| Crystal | Space group | Theory | Clamped-ion dielectric permittivity ε(∞) |
|---|---|---|---|
| Bi3O3(SbO4) | R3m | ML-r2SCAN | 5.14 |